Q: What does ML-r²SCAN+rVV10 give for monoclinic ordered YLiTe0.5S1.5 (Cm, No. 8)?
A: The atomisation energy per atom is 4.90 eV/atom.

Q: What does ML-r²SCAN give for tetragonal MgHfLaIn (P4/nmm, No. 129)?
A: The D(EF) with spin-orbit interaction is 0.69 per eV per atom.

Task: estimate the ML-r²SCAN result for trigonal AlPu2O6 (P321, No. 150).
Answer: largest sphere-integrated spin magnetisation 3.40 Bohr magnetons

Task: estimate the ML-r²SCAN result for orthorhombic Ir3Zn4Ga (Pmma, No. 51).
Answer: fraction of daylight transmitted by a 10-nm-thick film 28.3 %

Task: estimate the ML-r²SCAN result for triclinic Li3Fe7O12 (P-1, No. 2).
Answer: pressure coefficient of the band gap dE_g/dP -13 meV/GPa

Task: estimate the ML-r²SCAN result for trigonal Li3ScO2 (P-3m1, No. 164).
Answer: atomisation energy per atom 4.39 eV/atom

Q: What does ML-r²SCAN give for Co5Rh6In (Pc)?
A: The ħω_p (max) is 4.55 eV.

Q: What does ML-r²SCAN give for Ra3Mg7In2 (R-3m)?
A: The negative of the ratio of the real to the imaginary part of the permittivity at 633 nm is 0.53.